Formula; Space group; Method; High-frequency relative permittivity
MgCdZnAs2; P21/m; ML-r²SCAN and r²SCAN+rVV10; 14